| Compound | Functional | Remark | E_form [eV per atom] |
|---|---|---|---|
| a-Ti0.62Nb0.38O2.19 | ML-r2SCAN+rVV10 | a learned potential made the glass | -3.1 |
| a-Sb0.44Se0.41Te0.11Ge0.04 | ML-r2SCAN+rVV10 | a learned potential made the glass | -0.1 |
| amorphous zirconium silicon oxynitride (Si/(Zr+Si) = 0.24, N/(N+O) = 0.49) | ML-r2SCAN+rVV10 | a learned potential made the glass | -2.5 |
| a-C0.61B0.22N0.17 (2.652 g/cc) | ML-r2SCAN+rVV10 | a learned potential made the glass | 0.1 |
| Ni0.56Ti0.35C0.09 amorphous alloy | ML-DFT-r2SCAN | a learned potential made the glass | -0.3 |
| a-Hf0.62Zr0.29Ti0.06Al0.03O1.98 | ML-r2SCAN+rVV10 | a learned potential made the glass | -3.7 |
| amorphous Y43In17Se40 | ML-r2SCAN+rVV10 | a learned potential made the glass | -1.3 |
| a-S0.92Y0.08 | ML-r2SCAN+rVV10 | a learned potential made the glass | -0.2 |
| amorphous Ti55Fe21B14Si10 | ML-DFT-r2SCAN | a learned potential made the glass | -0.2 |
| a-Te0.43Ge0.31Se0.16Si0.1 | ML-r2SCAN+rVV10 | a learned potential made the glass | 0.0 |
| a-Y0.49Ti0.28Al0.17Si0.06O1.67 | ML-r2SCAN+rVV10 | a learned potential made the glass | -3.6 |
| a-Sn0.5In0.28Zn0.22Ox | ML-r2SCAN+rVV10 | a learned potential made the glass | -1.7 |
| a-Se0.42Ge0.34As0.24 | ML-r2SCAN+rVV10 | a learned potential made the glass | -0.1 |
| a-Si0.48Al0.33P0.19O1.93 | ML-r2SCAN+rVV10 | a learned potential made the glass | -2.9 |
| a-Hf0.38Sn0.36Zn0.26O1.74 | ML-r2SCAN+rVV10 | a learned potential made the glass | -2.5 |
| a-Sn0.4Al0.24In0.24Ga0.12O1.7 | ML-r2SCAN+rVV10 | a learned potential made the glass | -2.1 |
| a-Si0.46In0.39Ba0.08Sn0.07O1.72 | ML-r2SCAN+rVV10 | a learned potential made the glass | -2.5 |
| a-Bi0.53Al0.25Ta0.22O1.72 | ML-r2SCAN+rVV10 | a learned potential made the glass | -2.3 |
| amorphous Co58B14Hf28 | ML-DFT-r2SCAN | a learned potential made the glass | -0.2 |
| a-Te0.55Ga0.23Sb0.22 | ML-r2SCAN+rVV10 | a learned potential made the glass | -0.2 |
| amorphous titanium scandium silicon oxynitride (Sc/(Ti+Sc+Si) = 0.33, Si/(Ti+Sc+Si) = 0.09, N/(N+O) = 0.5) | ML-r2SCAN+rVV10 | a learned potential made the glass | -2.5 |
| a-S0.41Te0.32Ge0.27 | ML-r2SCAN+rVV10 | a learned potential made the glass | -0.1 |
| amorphous Mg41Ga28Ti22Zr9 oxide | ML-r2SCAN+rVV10 | a learned potential made the glass | -2.9 |
| amorphous Si15Sb20Ga4Se61 | ML-r2SCAN+rVV10 | a learned potential made the glass | -0.3 |
| amorphous Hf82Lu18 oxynitride with 23% N | ML-r2SCAN+rVV10 | a learned potential made the glass | -3.3 |
| amorphous Hf60Ta14Al13Si13 oxide | ML-r2SCAN+rVV10 | a learned potential made the glass | -3.5 |
| a-Se0.77Sb0.14Ga0.09 | ML-r2SCAN+rVV10 | a learned potential made the glass | -0.1 |
| amorphous La80Nb20 oxide | ML-r2SCAN+rVV10 | a learned potential made the glass | -3.6 |
| Fe0.38Al0.27Co0.22B0.13 amorphous alloy | ML-DFT-r2SCAN | a learned potential made the glass | -0.1 |
| amorphous Sb35Ge19S38Te8 | ML-r2SCAN+rVV10 | a learned potential made the glass | -0.1 |
| a-In0.68Si0.32O1.66 | ML-r2SCAN+rVV10 | a learned potential made the glass | -2.2 |
| a-C0.33Si0.32H0.29O0.06 (2.380 g/cc) | ML-r2SCAN+rVV10 | a learned potential made the glass | -0.2 |